Machine-learning estimates, not calculations

At the ML-estimated r2SCAN+rVV10 level, Im-3m Li(111) on Pm-3m Pd3Sn(111) shows a work of separation of 2.1 J m⁻².
According to ML-estimated r2SCAN+rVV10, Fm-3m Co2FeAl(110) on Fd-3m PrPt2(100) has a work of separation of 3.4 J m⁻².